Surrogate-model predictions

When C15 NdMg2(110) grown on cubic Mo3Ga(110) is calculated with ML-estimated r²SCAN+rVV10, the interface separation energy is 3.34 J/m^2.
We ran ML-estimated r²SCAN+rVV10 on orthorhombic CaBr2(110) grown on half-Heusler TmNiSb(110) and found that its interface separation energy is 0.74 J/m^2.
When MAX-phase V2GaC(10-10) grown on rhombohedral Sb(0001) is calculated with ML-estimated r²SCAN+rVV10, the interface separation energy is 0.74 J/m^2.
When β-Zr2N2S(0001) grown on cubic PbS(111) is calculated with ML-estimated r²SCAN+rVV10, the interface separation energy is 0.44 J/m^2.
We ran ML-estimated r²SCAN+rVV10 on MoSi2-type TaNi2(110) grown on wurtzite-stannite Cu2MgSiSe4(010) (remark: this method failed a lab check: work of separation) and found that its interface separation energy is 1.72 J/m^2.
We ran ML-estimated r²SCAN+rVV10 on tetragonal Nb5Si3(100) grown on CsCl-type SmRh(100) and found that its interface separation energy is 4.43 J/m^2.
When hexagonal Be(0001) grown on tetragonal MnO2(101) is calculated with ML-estimated r²SCAN+rVV10 (remark: this method failed a lab check: work of separation), the interface separation energy is 2.91 J/m^2.
When rhombohedral CuGaO2(01-12) grown on rhombohedral LaCuO2(01-12) is calculated with ML-estimated r²SCAN+rVV10, the interface separation energy is 1.29 J/m^2.
When fcc Rh(111) grown on cubic GaAs(110) is calculated with ML-estimated r²SCAN+rVV10 (remark: this method failed a lab check: work of separation), the interface separation energy is 2.62 J/m^2.
When Fm-3m Pb(111) on Fm-3m TbN(100) is calculated with ML-estimated r²SCAN+rVV10 (remark: this method failed a lab check: work of separation), the interface separation energy is 0.85 J/m^2.
When cubic LuRh2(100) grown on hexagonal Ho(10-10) is calculated with ML-estimated r²SCAN+rVV10, the interface separation energy is 3.91 J/m^2.
When Fm-3m VH2(111) on I-42d AgAlTe2(101) is calculated with ML-estimated r²SCAN+rVV10 (remark: this method failed a lab check: work of separation), the interface separation energy is 0.63 J/m^2.
We ran ML-estimated r²SCAN+rVV10 on P63/mmc Nb2AlC(0001) on Fm-3m CaS(100) (remark: this method failed a lab check: work of separation) and found that its interface separation energy is 1.4 J/m^2.
We ran ML-estimated r²SCAN+rVV10 on I4/mmm Pa(110) on P42/nmc ZrO2(001) (remark: this method failed a lab check: work of separation) and found that its interface separation energy is 2.36 J/m^2.
We ran ML-estimated r²SCAN+rVV10 on fcc Th(100) grown on L12 ThRh3(100) and found that its interface separation energy is 4.86 J/m^2.
We ran ML-estimated r²SCAN+rVV10 on P6/mmm CoSn(10-10) on Im-3m W(110) and found that its interface separation energy is 4.09 J/m^2.
When monoclinic Co2Al9(001) grown on tetragonal NbP(101) is calculated with ML-estimated r²SCAN+rVV10, the interface separation energy is 3.18 J/m^2.
We ran ML-estimated r²SCAN+rVV10 on L12 ScRh3(111) grown on L12 VIr3(111) and found that its interface separation energy is 5.56 J/m^2.
We ran ML-estimated r²SCAN+rVV10 on bcc W(110) grown on rhombohedral SbI3(10-11) (remark: this method failed a lab check: work of separation) and found that its interface separation energy is 1.89 J/m^2.
When hexagonal Mg(10-11) grown on rhombohedral Bi2Te2Se(0001) is calculated with ML-estimated r²SCAN+rVV10 (remark: this method failed a lab check: work of separation), the interface separation energy is 0.78 J/m^2.
When tetragonal Mo2B(101) grown on monoclinic AlNbO4(20-1) is calculated with ML-estimated r²SCAN+rVV10 (remark: this method failed a lab check: work of separation), the interface separation energy is 1.27 J/m^2.
We ran ML-estimated r²SCAN+rVV10 on Pnma ZrPtGe(001) on P4/mmm CuAu(001) and found that its interface separation energy is 3.46 J/m^2.
When rhombohedral CaCN2(01-12) grown on cubic SrO(100) is calculated with ML-estimated r²SCAN+rVV10, the interface separation energy is 0.77 J/m^2.
When hexagonal Ta2GaC(0001) grown on orthorhombic CaH2(001) is calculated with ML-estimated r²SCAN+rVV10 (remark: this method failed a lab check: work of separation), the interface separation energy is 1.68 J/m^2.
When L10 MnPt(101) grown on cubic InP(100) is calculated with ML-estimated r²SCAN+rVV10 (remark: this method failed a lab check: work of separation), the interface separation energy is 2.16 J/m^2.
We ran ML-estimated r²SCAN+rVV10 on tetragonal PaAs2(001) grown on 1:2 ordered perovskite Ba3MgNb2O9(01-11) (remark: this method failed a lab check: work of separation) and found that its interface separation energy is 1.34 J/m^2.
We ran ML-estimated r²SCAN+rVV10 on L12 Ni3Si(100) grown on C15 HfMo2(110) and found that its interface separation energy is 5.2 J/m^2.
When tetragonal CdSnAs2(110) grown on orthorhombic LaYO3(100) is calculated with ML-estimated r²SCAN+rVV10, the interface separation energy is 1.2 J/m^2.
When tetragonal TaAs(001) grown on cubic Rb2SnCl6(100) is calculated with ML-estimated r²SCAN+rVV10 (remark: this method failed a lab check: work of separation), the interface separation energy is 0.06 J/m^2.
When tetragonal Mo5Si3(110) grown on tetragonal W2B(211) is calculated with ML-estimated r²SCAN+rVV10, the interface separation energy is 4.85 J/m^2.
We ran ML-estimated r²SCAN+rVV10 on cubic Ge(100) grown on orthorhombic Sr3P4(100) and found that its interface separation energy is 1.46 J/m^2.
We ran ML-estimated r²SCAN+rVV10 on ZrSi2-type HfGe2(010) grown on rock-salt NiO(100) (remark: this method failed a lab check: work of separation) and found that its interface separation energy is 1.32 J/m^2.